Estimates from a network trained on simulations for real and hypothetical materials.

Compound; Theory; Remark; Unrelaxed W_sep [J/m2]
Zn3W on amorphous HfSiO4; ML-r2SCAN; a learned potential made the glass; 0.57
Ga3Hf on an a-HfO2 substrate; ML-r2SCAN; a learned potential made the glass; 1.20
crystalline HfAlN2 on an a-Al2O3 substrate; ML-r2SCAN; a learned potential made the glass; 2.59
crystalline HfW on an a-SiO2 substrate; ML-r2SCAN; a learned potential made the glass; 3.16